Surrogate-model predictions

1. hexagonal Ru(0001)/C15 ZrW2(100) interface: estimated r2SCAN+rVV10 interfacial work of separation 5.14 J m-2
2. cubic CoGa(110)/tetragonal BaNb4O6(001) interface: estimated r2SCAN+rVV10 interfacial work of separation 1.68 J m-2
3. rhombohedral LiPb(10-11)/tetragonal CaHI(001) interface: estimated r2SCAN+rVV10 (remark: this method failed a lab check: work of separation) interfacial work of separation 0.31 J m-2
4. interface between Mg(0001) and Si2N2O(010): estimated r2SCAN+rVV10 (remark: this method failed its lab check) interfacial work of separation 1.73 J m-2
5. P213 PdGa(110) on P63/mmc Nb4AlC3(0001): estimated r2SCAN+rVV10 interfacial work of separation 3.7 J m-2
6. orthorhombic Hf3AlN(001)/orthorhombic Zr2Se(010) interface: estimated r2SCAN+rVV10 interfacial work of separation 2.8 J m-2
7. I4/mmm ZrH2(101) on P6/mmm NbAu2(10-10): estimated r2SCAN+rVV10 interfacial work of separation 3.26 J m-2
8. α-V3S(110)/orthorhombic CaBr2(010) interface: estimated r2SCAN+rVV10 (remark: this method failed a lab check: work of separation) interfacial work of separation 0.76 J m-2
9. monoclinic Cu2SiS3(010)/orthorhombic antiperovskite Sr3SiO(100) interface: estimated r2SCAN+rVV10 interfacial work of separation 1.8 J m-2
10. hexagonal Zr(0001)/hexagonal Cr2AlC(10-10) interface: estimated r2SCAN+rVV10 interfacial work of separation 3.28 J m-2
11. rhombohedral PdCoO2(01-15)/tetragonal Ta4N5(100) interface: estimated r2SCAN+rVV10 interfacial work of separation 3.12 J m-2
12. interface between Sr(111) and TaB(111): estimated r2SCAN+rVV10 (remark: this method has passed no lab check, and failed one on pairs that react) interfacial work of separation 2.07 J m-2
13. cubic ZrRu(111)/hexagonal SrPd5(10-10) interface: estimated r2SCAN+rVV10 interfacial work of separation 4.14 J m-2
14. orthorhombic perovskite NaMgF3(001)/fluorite CaF2(110) interface: estimated r2SCAN+rVV10 interfacial work of separation 0.77 J m-2
15. cubic Ba3SnO(110)/rhombohedral Ca2AsI(10-14) interface: estimated r2SCAN+rVV10 (remark: this method failed a lab check: work of separation) interfacial work of separation 0.52 J m-2
16. interface between Rh(001) and WO3(−101): estimated r2SCAN+rVV10 (remark: this method failed a lab check: a work of adhesion's change between two substrates) interfacial work of separation 0.99 J m-2
17. monoclinic HgCdO2(100)/rhombohedral SrZrN2(10-14) interface: estimated r2SCAN+rVV10 interfacial work of separation 1.55 J m-2
18. orthorhombic CaZrO3(010)/hexagonal InGaO3(0001) interface: estimated r2SCAN+rVV10 interfacial work of separation 1.4 J m-2
19. cubic KCl(100)/trigonal CdAs2O6(10-10) interface: estimated r2SCAN+rVV10 interfacial work of separation 0.41 J m-2
20. interface between Al(001) and NiGe(111): estimated r2SCAN+rVV10 (remark: this method has passed no lab check, and failed one on pairs that react) interfacial work of separation 2.14 J m-2
21. tetragonal SrGa4(112)/orthorhombic Ba3P4(100) interface: estimated r2SCAN+rVV10 (remark: this method failed a lab check: work of separation) interfacial work of separation 0.99 J m-2
22. hexagonal Pt2Si3(0001)/orthorhombic AgCuS(001) interface: estimated r2SCAN+rVV10 (remark: this method failed a lab check: work of separation) interfacial work of separation 2.14 J m-2
23. hexagonal Ta2AlC(0001)/fergusonite GdNbO4(110) interface: estimated r2SCAN+rVV10 (remark: this method failed a lab check: work of separation) interfacial work of separation 1.77 J m-2
24. tetragonal Zr2Ni(110)/tetragonal CoGa3(111) interface: estimated r2SCAN+rVV10 interfacial work of separation 3.6 J m-2